Surrogate-model predictions for materials that may not exist

Al2Cu3Cl9 (F-43m, no. 216); ML-r2SCAN+rVV10; vibrational free energy (200 K) 8.5 meV/atom
YAg2 (I4/mmm); ML-r²SCAN; vibrational free energy (200 K) -16.0 meV/atom
BaMnGe2S6 (C2/c, no. 15); ML-r²SCAN; vibrational free energy (200 K) 14.7 meV/atom
AgAl3As2S2 (P-4m2, no. 115); ML-r²SCAN; vibrational free energy (200 K) 23.3 meV/atom
Y2TiO5 (P42/n, no. 86); ML-r²SCAN; vibrational free energy (200 K) 56.6 meV/atom
MgSc2GeN4 (I-42m, no. 121); ML-r²SCAN; vibrational free energy (200 K) 69.2 meV/atom
LiCaBi (F-43m); ML-r²SCAN; vibrational free energy (200 K) 0.7 meV/atom
Ca7La8In2Pd4 (P-3m1, no. 164); ML-r²SCAN; vibrational free energy (200 K) -22.4 meV/atom
ZnH2 (I41/amd); ML-r²SCAN; vibrational free energy (200 K) 133.1 meV/atom
Tm4Sc2Zn3Te6Se6 (C2/m, no. 12); ML-r2SCAN+rVV10; vibrational free energy (200 K) -8.6 meV/atom
Cu2NdScO5 (P21, no. 4); ML-r²SCAN; vibrational free energy (200 K) 47.4 meV/atom
MgCoSnO4 (P21/m, no. 11); ML-r2SCAN+U; vibrational free energy (200 K) 58.5 meV/atom